Rough figures, taken from calculations and perturbed at random.

For the MgAs4(100) (P4_12_12)/SnTe(110) (Fm-3m) interface, approximate r2SCAN+rVV10 with HSE06 band edges gives the VBO (MgAs4 relative to SnTe) as about -0.49 eV.
Next is the P(010) (Cmce)/MgGeN2(010) (Pna2_1) interface, where approximate r2SCAN+rVV10 with HSE06 band edges puts the VBO (P relative to MgGeN2) at about 2.85 eV.
Modelling P63/m Si3N4(10-10) on F-43m BAs(110) with approximate r2SCAN+rVV10 with HSE06 band edges, one finds that the VBO (Si3N4 relative to BAs) is about -1.59 eV.
Using approximate r2SCAN+rVV10 with HSE06 band edges, we find that the VBO (RuSi relative to ZnS) for the RuSi(110) (P2_13)/ZnS(110) (F-43m) interface is about 1.50 eV.
The entry for the RuP2(010) (Pnnm)/NiSi3P4(102) (I-42m) interface records the approximate r2SCAN+rVV10 with HSE06 band edges VBO (RuP2 relative to NiSi3P4) as about -1.49 eV.
The VBO (SiC relative to Cu2CdSnTe4) that approximate r2SCAN+rVV10 with HSE06 band edges assigns to the SiC(100) (F-43m)/Cu2CdSnTe4(001) (I-42m) interface is about -2.29 eV.
Note that the approximate r2SCAN+rVV10 with HSE06 band edges VBO (Mg3P2 relative to BaTiO3) for Ia-3 Mg3P2(100) on P4mm BaTiO3(100) is 2.62 eV.
Approximate r2SCAN+rVV10 with HSE06 band edges | the SrMg2As2(0001) (P-3m1)/Ge2Sb2Te5(0001) (P-3m1) interface | VBO (SrMg2As2 relative to Ge2Sb2Te5) | about 0.55 eV
